According to ML-r2SCAN, a-(TiO₂)₀.₈₇(ZrO₂)₀.₁₃ (remark: a learned potential made the glass) has a total dielectric constant (electronic + ionic) of 31.2.
According to ML-r2SCAN+rVV10, W (110)/Cu₂O (111) (cuprite structure) (remark: this method failed a lab check) has an interfacial work of separation of 3.35 J m⁻².